Approximate values from a learned model for possibly hypothetical materials (not calculations):

1. gallium antimonide (110) with a nickel diarsenide overlayer: ML-r2SCAN interfacial energy 0.82 J/m²
2. aluminum phosphide (001) with a titanium monoantimonide overlayer: ML-r2SCAN interfacial energy 0.79 J/m²
3. aluminum antimonide (001) with a platinum dialuminide overlayer: ML-r2SCAN interfacial energy 0.84 J/m²
4. N-terminated diamond(111) with a trichromium silicide overlayer: ML-r2SCAN interfacial energy 4.24 J/m²
5. LaB6 on AlGaN2(000-1): ML-r2SCAN interfacial energy 1.65 J/m²
6. InGaP2(001) with a VPt2 overlayer: ML-r2SCAN interfacial energy 0.59 J/m²
7. Li on 4H-SiC(0001): ML-r2SCAN interfacial energy 1.21 J/m²
8. cadmium sulfide (10-10) with an Yb3Si5 overlayer: ML-r2SCAN interfacial energy -0.60 J/m²
9. PtGe on AlGaSb2(001): ML-r2SCAN interfacial energy 0.17 J/m²
10. In2AsP(001) with a Zr3Ir overlayer: ML-r2SCAN interfacial energy -0.80 J/m²
11. cadmium selenide (10-10) with a Ti4P3 overlayer: ML-r2SCAN interfacial energy 0.39 J/m²
12. H-terminated diamond(001) with a Pt5Ga3 overlayer: ML-r2SCAN interfacial energy 1.34 J/m²
13. Ga2AsSb(001) with a V3Pd overlayer: ML-r2SCAN interfacial energy 0.59 J/m²
14. gallium nitride (10-10) with a PdSn4 overlayer: ML-r2SCAN interfacial energy 1.31 J/m²
15. ScCu2Ga on InGaP2(001): ML-r2SCAN interfacial energy -0.22 J/m²
16. gallium nitride (0001) with an YRh overlayer: ML-r2SCAN interfacial energy 0.94 J/m²
17. NiZn on ZnTe(001): ML-r2SCAN interfacial energy 1.01 J/m²
18. silicon(001) with a CuAl overlayer: ML-r2SCAN interfacial energy 1.19 J/m²
19. gallium antimonide (001) with a titanium nitride overlayer: ML-r2SCAN interfacial energy 1.67 J/m²
20. cadmium selenide (0001) with a ZrGa2 overlayer: ML-r2SCAN interfacial energy 0.13 J/m²
21. GdSi on GaN(0001): ML-r2SCAN interfacial energy 0.55 J/m²
22. cadmium sulfide (000-1) with a niobium nitride overlayer: ML-r2SCAN interfacial energy -0.20 J/m²
23. LaSe on O-terminated diamond(001): ML-r2SCAN interfacial energy -4.23 J/m²
24. aluminum phosphide (110) with a hafnium dihydride overlayer: ML-r2SCAN interfacial energy 0.98 J/m²
25. zinc sulfide (110) with a CoIn2 overlayer: ML-r2SCAN interfacial energy 0.66 J/m²
26. aluminum antimonide (001) with a HfSn overlayer: ML-r2SCAN interfacial energy 0.63 J/m²
27. c-BN(110) with a ZrPd3 overlayer: ML-r2SCAN interfacial energy 3.78 J/m²
28. InGaP2(110) with a HfNi2Si2 overlayer: ML-r2SCAN interfacial energy 0.96 J/m²
29. CdZnTe2(001) with a Pd5B2 overlayer: ML-r2SCAN interfacial energy 0.65 J/m²
30. AuPb2 on SiGe(001): ML-r2SCAN interfacial energy 0.66 J/m²
31. zinc oxide (000-1) with a trinickel boride overlayer: ML-r2SCAN interfacial energy 1.73 J/m²
32. InGaAs2(001) with a PdSn overlayer: ML-r2SCAN interfacial energy 0.84 J/m²